hexagonal Ta2GaC(0001) on a monoclinic PbTi3O7(001) substrate was studied in ML-r2SCAN+rVV10 with HSE06 band edges (remark: this method failed a lab check), where its electron barrier equals 0.57 eV.
bcc Nb(110) on a β-SiB3(110) substrate was studied in ML-r2SCAN+rVV10 with HSE06 band edges (remark: this method failed a lab check), where its electron barrier equals 0.76 eV.